# Neural-network predictions for known or invented materials

1. SmPO4 (I4_1/amd, tetragonal), T = 300 K: ML-DFT (r2SCAN) κph with boundary scattering for 100 nm grains 8 W m⁻¹ K⁻¹
2. Cd2Sn2N3P (C2, monoclinic), T = 300 K: ML-DFT (r2SCAN) κph with boundary scattering for 100 nm grains 6 W m⁻¹ K⁻¹
3. zinc titanium oxide ZnTiO3 (R-3, rhombohedral), T = 300 K: ML-DFT (r2SCAN) κph with boundary scattering for 100 nm grains 4.2 W m⁻¹ K⁻¹
4. AlGa2NO3 (Pm, monoclinic), T = 300 K: ML-DFT (r2SCAN) κph with boundary scattering for 100 nm grains 20 W m⁻¹ K⁻¹
5. AgGa3As2S2 (P-4m2, tetragonal), T = 300 K: ML-r²SCAN+rVV10 κph with boundary scattering for 100 nm grains 2.1 W m⁻¹ K⁻¹
6. Tl2ZnSiTe4Se2 (P-1), at 300 K: ML-r²SCAN+rVV10 κph with boundary scattering for 100 nm grains 0.33 W m⁻¹ K⁻¹
7. Mn4P6N12C (I-43m, cubic), T = 300 K: ML-DFT (r2SCAN) κph with boundary scattering for 100 nm grains 8 W m⁻¹ K⁻¹
8. LaAgOSe (P4/nmm, tetragonal), T = 300 K: ML-DFT (r2SCAN) κph with boundary scattering for 100 nm grains 1.5 W m⁻¹ K⁻¹
9. lutetium titanium oxide Lu2Ti2O7 (P31m, trigonal), T = 300 K: ML-DFT (r2SCAN) κph with boundary scattering for 100 nm grains 2.3 W m⁻¹ K⁻¹
10. thallium actinium plutonium oxide Tl2AcPu3O12 (R-3m, rhombohedral), T = 300 K: ML-DFT (r2SCAN) κph with boundary scattering for 100 nm grains 1.2 W m⁻¹ K⁻¹
11. silver osmium fluoride AgOsF6 (R-3, rhombohedral), T = 300 K: ML-DFT (r2SCAN) κph with boundary scattering for 100 nm grains 0.8 W m⁻¹ K⁻¹
12. PbCrVO4 (P4122), at 300 K: ML-r²SCAN+U κph with boundary scattering for 100 nm grains 3.3 W m⁻¹ K⁻¹
13. Au4MgGe2Se6 (C2), at 300 K: ML-DFT (r2SCAN) κph with boundary scattering for 100 nm grains 0.6 W m⁻¹ K⁻¹
14. barium tin calcium selenide BaSnCa2Se4 (P2/m, monoclinic), T = 300 K: ML-r²SCAN+rVV10 κph with boundary scattering for 100 nm grains 1.1 W m⁻¹ K⁻¹
15. calcium gold fluoride CaAuF6 (P-1, triclinic), T = 300 K: ML-r²SCAN+rVV10 κph with boundary scattering for 100 nm grains 2.0 W m⁻¹ K⁻¹
16. InNbF5 (Imma), at 300 K: ML-r²SCAN+rVV10 κph with boundary scattering for 100 nm grains 1.1 W m⁻¹ K⁻¹
17. calcium aluminum antimonide Ca3AlSb3 (Pnma, orthorhombic), T = 300 K: ML-r²SCAN+rVV10 κph with boundary scattering for 100 nm grains 1.4 W m⁻¹ K⁻¹
18. SrBa4(PO4)3F (P6_3, hexagonal), T = 300 K: ML-DFT (r2SCAN) κph with boundary scattering for 100 nm grains 0.9 W m⁻¹ K⁻¹
19. InGaSI2O (P1, triclinic), T = 300 K: ML-DFT (r2SCAN) κph with boundary scattering for 100 nm grains 1.0 W m⁻¹ K⁻¹
20. samarium gold oxide SmAuO3 (Pbcm, orthorhombic), T = 300 K: ML-DFT (r2SCAN) κph with boundary scattering for 100 nm grains 5 W m⁻¹ K⁻¹
21. Bi2MnSiO6 (P2_1/c, monoclinic), T = 300 K: ML-r²SCAN+U κph with boundary scattering for 100 nm grains 1.3 W m⁻¹ K⁻¹
22. SrB2OS2 (Pmmn, orthorhombic), T = 300 K: ML-DFT (r2SCAN) κph with boundary scattering for 100 nm grains 5 W m⁻¹ K⁻¹
23. barium lanthanum tantalum oxide Ba4LaTaO8 (P2_1, monoclinic), T = 300 K: ML-DFT (r2SCAN) κph with boundary scattering for 100 nm grains 1.0 W m⁻¹ K⁻¹
24. HfNbO3N (C2/m, monoclinic), T = 300 K: ML-DFT (r2SCAN) κph with boundary scattering for 100 nm grains 4 W m⁻¹ K⁻¹